AcCl3 (space group P63/m), Zr on Ac's site / ML-HSE06 hybrid DFT (remark: further charges may be stable) / (0/-) charge transition level above the VBM: 5.08 eV
SiC (space group P63mc), Al on Si's site / ML-HSE06 hybrid DFT (remark: further charges may be stable) / (0/-) charge transition level above the VBM: 0.28 eV